ML estimates for possibly hypothetical materials (not first-principles results):

According to ML-r2SCAN meta-GGA, monoclinic Pt-Ag compound Pt₃Ag₇ (C2/m, monoclinic) has a formation enthalpy of -0.01 eV per atom. At the ML-r2SCAN+rVV10 level, BeAl3Sb5 (P2221) shows a formation enthalpy of -0.10 eV per atom. According to ML-r2SCAN meta-GGA, orthorhombic gallium copper tin telluride GaCuSnTe (Pmma, orthorhombic) has a formation enthalpy of -0.10 eV per atom. According to ML-r2SCAN+rVV10, monoclinic francium potassium silver antimonide FrK₂Ag₃Sb₂ (C2/m, monoclinic) has a formation enthalpy of -0.38 eV per atom.